Estimates for ideal, clean interfaces

Formula, Theory, Remark, Work of separation [J/m²]
P4/mmm MnPd(001) on Pm-3m ScRh3(110), ML-predicted r2SCAN+rVV10, -, 4.66
Pm-3m ErMg(110) on P63/mmc Cd(0001), ML-predicted r2SCAN+rVV10, -, 1.82
hexagonal WS2(0001) with a cubic HoTe(100) overlayer, ML-predicted r2SCAN+rVV10, this method failed a lab check: work of separation, 0.57
cubic SrS(100) with a cubic PbSe(110) overlayer, ML-predicted r2SCAN+rVV10, -, 0.47
fcc Pd(111) with an anti-ThCr2Si2-type Gd2BiO2(001) overlayer, ML-predicted r2SCAN+rVV10, -, 3.8
orthorhombic Hf3AlN(010) with a CsCl-type TmTl(110) overlayer, ML-predicted r2SCAN+rVV10, -, 2.92
sulvanite-type Cu3TaTe4(100) with a rock-salt PaAs(100) overlayer, ML-predicted r2SCAN+rVV10, this method failed a lab check: work of separation, 1.26
R-3m Sb(0001) on Pm-3m Po(100), ML-predicted r2SCAN+rVV10, -, 0.47
fluorite-type NiSi2(110) with an orthorhombic SrSn(111) overlayer, ML-predicted r2SCAN+rVV10, -, 1.45
Pm-3m NbO(100) on P4/mbm V3B2(110), ML-predicted r2SCAN+rVV10, -, 4.89
tetragonal ZnGeAs2(101) with an antiperovskite Ti3AlN(110) overlayer, ML-predicted r2SCAN+rVV10, this method failed a lab check: work of separation, 3.05
tetragonal BaTiO3(100) with a WC-type MoP(10-10) overlayer, ML-predicted r2SCAN+rVV10, this method failed a lab check: work of separation, 1.15
hexagonal AgCoO2(0001) with a hexagonal WC(10-11) overlayer, ML-predicted r2SCAN+rVV10, this method failed a lab check: work of separation, 2.3
hexagonal Nb2AlC(0001) with an α-Pt2Si(100) overlayer, ML-predicted r2SCAN+rVV10, -, 4.59
TiO2(112) (I4_1/amd) with a bcc Li(100) overlayer, ML-predicted r2SCAN+rVV10, this method failed a lab check: work of separation, 1.53
Al(001)/Si3N4(0001) (β-silicon nitride structure), ML-predicted r2SCAN+rVV10, this method failed its lab check, 1.62
I4/mmm Y2BiO2(001) on Pnma CaTiO3(010), ML-predicted r2SCAN+rVV10, this method failed a lab check: work of separation, 2.93
hexagonal VP(10-10) with a fluorite-type PtIn2(110) overlayer, ML-predicted r2SCAN+rVV10, -, 1.76
cubic K2Pt(111) with an orthorhombic BaCl2(001) overlayer, ML-predicted r2SCAN+rVV10, -, 0.47
hexagonal MoSe2(0001) with an orthorhombic AuSn4(001) overlayer, ML-predicted r2SCAN+rVV10, this method failed a lab check: work of separation, 0.42
R-3c Ni3C(10-14) on Fm-3m TaN(100), ML-predicted r2SCAN+rVV10, -, 3.39
hexagonal Mg(0001) with a hexagonal LaCu2(10-11) overlayer, ML-predicted r2SCAN+rVV10, -, 1.69
hexagonal CaIn2P2(0001) with a cubic GaAs(111)A overlayer, ML-predicted r2SCAN+rVV10, -, 1.32
cubic Pd3Sn(110) with a hexagonal Nb3Se4(10-10) overlayer, ML-predicted r2SCAN+rVV10, -, 1.82